Surrogate-model predictions

We ran surrogate HSE06 on the I_O-V_O pair in m-HfO2 and found that its binding energy of the pair in charge state -1 is 1.49 eV.